Machine-learning estimates for real and hypothetical materials.

Ga₀.₇₅In₀.₂₅As–Ga₀.₇₅Al₀.₂₅As heterointerface (substrate: GaAs(001))
functional: ML-HSE06+SOC
remark: this method failed a lab check
band offset VBM(In₀.₂₅Ga₀.₇₅As) − VBM(Al₀.₂₅Ga₀.₇₅As): 0.25 eV

(100)-oriented ZrCo₃ surface (Pm3̄m)
functional: ML-r²SCAN
surface energy: 2.11 J/m²